Machine-learning estimates, not calculations

Within estimated r2SCAN+rVV10, a SiTe₂(0001)/SeO₂(100) stack (remark: this method failed a lab check: work of separation) is found to have a work of interfacial separation of 0.19 J/m2.
I4/mcm Zr2Si(001) on R-3m KHoS2(0001) was studied in estimated r2SCAN+rVV10 (remark: this method failed a lab check: work of separation), where its work of interfacial separation equals 0.38 J/m2.
Within estimated r2SCAN+rVV10, a Ta₃B₂(110)/BaAu₂O₄(112) stack (remark: this method failed a lab check: work of separation) is found to have a work of interfacial separation of 6.88 J/m2.
a WO₃(001)/TmOI(001) stack was studied in estimated r2SCAN+rVV10, where its work of interfacial separation equals 0.2 J/m2.
a Sr₂Ru₃O₁₀(10-1)/Si(100) stack was studied in estimated r2SCAN+rVV10 (remark: this method failed a lab check: work of separation), where its work of interfacial separation equals 3.77 J/m2.
Within estimated r2SCAN+rVV10, a Cu₃NbSe₄(110)/orthorhombic CsPbBr₃(010) stack is found to have a work of interfacial separation of 0.6 J/m2.
Within estimated r2SCAN+rVV10, a LaRh₂(110)/TmAu(110) stack is found to have a work of interfacial separation of 2.97 J/m2.
a Si(111)/BaO(100) stack was studied in estimated r2SCAN+rVV10, where its work of interfacial separation equals 1.18 J/m2.
a NiTe₂(0001)/RbTmO₂(10-11) stack was studied in estimated r2SCAN+rVV10 (remark: this method failed a lab check: work of separation), where its work of interfacial separation equals 0.37 J/m2.
a Zr(0001)/BaMg₂P₂(0001) stack was studied in estimated r2SCAN+rVV10 (remark: this method failed a lab check: work of separation), where its work of interfacial separation equals 1.64 J/m2.
Within estimated r2SCAN+rVV10, an YPt₃(100)/Ge(100) stack (remark: this method failed a lab check: work of separation) is found to have a work of interfacial separation of 4.21 J/m2.
Within estimated r2SCAN+rVV10, I4/mcm Ta5Si3(211) on P4/mmm TaRu(111) is found to have a work of interfacial separation of 4.39 J/m2.
the interface between Pd(001) and C(111) (diamond structure) was studied in estimated r2SCAN+rVV10 (remark: this method failed its lab check), where its work of separation (WoS) equals 2.19 J/m2.
Within estimated r2SCAN+rVV10, a bcc W(110)/LiPb(10-11) stack is found to have a work of interfacial separation of 2.26 J/m2.
a Pt(111)/CaI₂(0001) stack was studied in estimated r2SCAN+rVV10 (remark: this method failed a lab check: work of separation), where its work of interfacial separation equals 0.51 J/m2.
a Pd(111)/Cu(100) stack was studied in estimated r2SCAN+rVV10, where its work of interfacial separation equals 3.8 J/m2.
Within estimated r2SCAN+rVV10, a BaS₃(100)/Ba₂ZnN₂(101) stack is found to have a work of interfacial separation of 0.7 J/m2.
a PaN(100)/ScB₂(10-11) stack was studied in estimated r2SCAN+rVV10, where its work of interfacial separation equals 1.95 J/m2.
a ScSe(100)/TaC(100) stack was studied in estimated r2SCAN+rVV10, where its work of interfacial separation equals 1.37 J/m2.
Within estimated r2SCAN+rVV10, the interface between Os(0001) and Mg-ended KMgF₃(001) (cubic perovskite structure) (remark: this method failed a lab check: a work of adhesion's change between two substrates) is found to have a work of separation (WoS) of 0.59 J/m2.
Within estimated r2SCAN+rVV10, a NbAs(103)/TmMg(110) stack is found to have a work of interfacial separation of 2.67 J/m2.
Within estimated r2SCAN+rVV10, Pmmn Cu3Ge(001) on P4/nmm WO3(001) (remark: this method failed a lab check: work of separation) is found to have a work of interfacial separation of 0.71 J/m2.
Within estimated r2SCAN+rVV10, a Pr₂O₂S(0001)/ZnSe(111)B stack is found to have a work of interfacial separation of 0.9 J/m2.
a FeNi₃(110)/K₂S₃(100) stack was studied in estimated r2SCAN+rVV10 (remark: this method failed a lab check: work of separation), where its work of interfacial separation equals 1.98 J/m2.
Within estimated r2SCAN+rVV10, a Ni₂Si(101)/ThNi₂(0001) stack is found to have a work of interfacial separation of 4.28 J/m2.
Within estimated r2SCAN+rVV10, a Tm(0001)/WS₂(0001) stack (remark: this method failed a lab check: work of separation) is found to have a work of interfacial separation of 1.72 J/m2.
R-3m PdCoO2(0001) on Fm-3m LaSb(100) was studied in estimated r2SCAN+rVV10, where its work of interfacial separation equals 3.19 J/m2.
Within estimated r2SCAN+rVV10, a Zr₅Si₃(10-10)/HfB₂(10-11) stack is found to have a work of interfacial separation of 4.03 J/m2.
a Tl(10-10)/LaCuO₃(01-12) stack was studied in estimated r2SCAN+rVV10, where its work of interfacial separation equals 2.35 J/m2.
Within estimated r2SCAN+rVV10, a BaSiF₆(10-10)/Ba₂ZrS₄(001) stack is found to have a work of interfacial separation of 0.44 J/m2.
a Sc₂S₃(001)/CuGaS₂(110) stack was studied in estimated r2SCAN+rVV10, where its work of interfacial separation equals 1.23 J/m2.
Within estimated r2SCAN+rVV10, a HoTe(100)/Ca₃SnO(100) stack (remark: this method failed a lab check: work of separation) is found to have a work of interfacial separation of 0.84 J/m2.